Output of a DFT surrogate (not simulated directly)

Compound, Symmetry, Method, Result
cubic Tb3Se4, I-43d, ML-r2SCAN, plasma energy ħω_p 2.60 eV
tetragonal SrTc2Ge2, I4/mmm, ML-r2SCAN, formation energy from the elements -0.34 eV atom⁻¹